Machine-learning estimates, not calculations

Compound  Space group  System  Method  Remark  Result
rutile SnO2  -  Sr-on-Sn substitution paired with substitutional Ga on the Sn site at nearest-neighbour distance  ML-predicted HSE06  shallow levels aren't counted  -2/-3 ionization level above the VBM 2.06 eV
zinc-blende InP  F-43m  Fe_In-Li_i pair  ML-HSE06  -  binding energy for Fe_In(-1) + Li_i(+1) → Fe_In–Li_i(0) 0.49 eV
diamond  -  single Al atom replacing C directly beside one Mn atom in an interstitial position  estimated HSE06  shallow levels aren't counted  transition level above valence band (+2/+1) 0.13 eV
SiC  F-43m  O_Si–V_Si pair in the 0 charge state, 3C  ML-predicted HSE06  -  kinetic barrier to long-range diffusion 7.08 eV